Note: every value here is a machine-learned estimate of the named method's result; none was calculated or measured. Some random noise has been added.

Here the neutral-pair binding energy (positive when the pair is more stable than its separate neutral parts) for an extra Ti atom on the monolayer with an added W atom on top of the layer as its nearest neighbour in monolayer WS2 is given by ML-predicted HSE06 as 2.80 eV.
When interstitial Ru and a substitutional Re atom side by side in Ge (Fd-3m) is treated with ML-predicted HSE06, the complex binding energy (sum of the two neutral formation energies minus that of the neutral pair) is 2.0 eV.
[ML-predicted HSE06] The binding energy (drop in energy from two distant neutral defects to one neutral pair) for substitutional Re and substitutional Pd on the Si site in adjacent positions in the silicon lattice is 0.4 eV.
ML-predicted HSE06 puts the trapping energy (energy released when the neutral cluster binds one more neutral interstitial) for interstitial Zr held at the vacancy-dopant cluster Te4V in Si at about 0.1 eV.
With ML-predicted r2SCAN, the best-site segregation energy (interface minus semiconductor interior) for Sn at a site normally held by Ge in the interfacial region of Pt3Si (cementite type)/Ge(111) (remark: an idealized interface) is -0.2 eV.
According to ML-predicted HSE06, the neutral binding energy (referenced to the two isolated neutral defects, positive if pairing is favoured) for the P_Se substitutional defect and one S atom in place of a host Se atom on neighbouring sites in WSe2 (P63/mmc) equals about 0.3 eV.
The entry for Pd2Ge on Si(111) with an extra W atom between lattice sites at the interface (remark: an idealized interface) records the ML-predicted r2SCAN best-site segregation energy as -1.7 eV.
With the ML-predicted HSE06 functional, the binding energy (energy released when two neutral defects form a neutral pair) for the first-neighbour pair formed by P occupying one N site and substitutional Re on the Al site in AlN works out to 1.97 eV.
The ML-predicted r2SCAN number for the segregation energy (minimum dopant energy over interface sites minus its energy within the semiconductor) of Au at an interstitial site at the buried interface of NbIr-covered Si(001) (remark: an idealized interface) is -2.1 eV.
Density functional theory with ML-predicted r2SCAN puts the relaxed work of separation (impurity left on the energetically preferred surface) for the Bi(0001)/MnP-type NiSi(011) interface with 4.5e14 S atoms per square centimetre (remark: not checked against measurements) at 0.1 J/m2.
Result for a monovacancy with two As and one B substituted in its first shell in Ge (remark: all defects neutral), ML-predicted HSE06 level, overall binding energy: 3.0 eV.
